Estimates for ideal, clean interfaces

Crystal & Theory & Remark & Work of separation [J/m²] \\
\hline
Pm-3n Mo$_{3}$Si(111) deposited on Fm-3m Pt(111) & surrogate r2SCAN+rVV10 & - & 4.93 \\
Fm-3m Ag(111) on Pm-3m NbIr3(110) & surrogate r2SCAN+rVV10 & - & 3.12 \\
P-31m SrSb2O6(11-20) on P63/mmc LiO(0001) & surrogate r2SCAN+rVV10 & - & 0.99 \\
P63/mmc AlTi4N3(0001) on Fddd TiGe2(010) & surrogate r2SCAN+rVV10 & - & 4.26 \\
Cmcm YGe$_{3}$(010) deposited on Fm-3m SnF$_{3}$(100) & surrogate r2SCAN+rVV10 & this method failed a lab check: work of separation & 3.23 \\
I4$_{1}$md TaAs(001) deposited on P4/nmm TaMoN(001) & surrogate r2SCAN+rVV10 & - & 3.01 \\
Fm-3m Ca(100) deposited on Im-3m W(100) & surrogate r2SCAN+rVV10 & - & 2.02 \\
Fm-3m NaCl(110) deposited on Fm-3m RbBr(110) & surrogate r2SCAN+rVV10 & - & 0.36 \\
I4/m Nb$_{5}$Se$_{4}$(110) deposited on Fm-3m Al(110) & surrogate r2SCAN+rVV10 & - & 1.05 \\
Pna2$_{1}$ ZnGeN$_{2}$(010) deposited on F-43m ZnSe(110) & surrogate r2SCAN+rVV10 & - & 0.92 \\
I4/mcm Zr$_{2}$Si(101) deposited on P-62m Pd$_{2}$Si(10-10) & surrogate r2SCAN+rVV10 & - & 3.76 \\
Fm-3m LaS(100) deposited on I4$_{1}$/amd Mo$_{2}$N(001) & surrogate r2SCAN+rVV10 & - & 1.92 \\
Imm2 SrSi$_{6}$N$_{8}$(100) deposited on P4/nmm ThOTe(001) & surrogate r2SCAN+rVV10 & - & 0.47 \\
P-3m1 BaMg$_{2}$Bi$_{2}$(10-11) deposited on Pnma CuSbS$_{2}$(001) & surrogate r2SCAN+rVV10 & - & 0.56 \\
Pm-3m HoHg(111) on Fm-3m Cu(110) & surrogate r2SCAN+rVV10 & - & 2.81 \\
P4/mcc TaTe$_{4}$(110) deposited on Pm-3m NiAl(110) & surrogate r2SCAN+rVV10 & - & 0.97 \\